# Values estimated by a neural network for materials that may not exist

orthorhombic NbMo2Al (space group Fmmm) by ML-r²SCAN → Debye temperature 460 K
trigonal ScPd3Ga2 (space group P-3m1) by ML-r²SCAN → Debye temperature 236 K
Li2Zr7Nb3Cr2Ni2O28 (space group P1) by ML-r²SCAN+U → Debye temperature 548 K
orthorhombic La4CoIn8 (space group Pmm2) by ML-r²SCAN → Debye temperature 226 K
orthorhombic Lu10Zn6B9 (space group Pmmn) by ML-r²SCAN → Debye temperature 369 K
hexagonal Ba4Rh2AlIr (space group P-6m2) by ML-r²SCAN+rVV10 → Debye temperature 102 K
PdGeBi (space group C2/m) by ML-r²SCAN → Debye temperature 173 K
Sr2La3ZnNi26Pd4Au3 (space group P-4m2) by ML-r²SCAN → Debye temperature 331 K